Machine-learning estimates, not calculations

monoclinic HfO2 (#14), defect pair of Cu replacing Hf and interstitial O (Cu(Hf)–O(i))
functional: ML-estimated DFT-HSE06
association energy (positive if bound) for Cu(Hf)[0] + O(i)[+] → (Cu(Hf)-O(i))[+]: 1.68 eV

ordered Hf0.5Zr0.5O2 (#7), defect pair of Ag replacing Zr and Si replacing Hf (Ag(Zr)–Si(Hf)), chemically ordered alloy
functional: ML-predicted DFT-HSE06
association energy (positive if bound) for neutral defects: 1.19 eV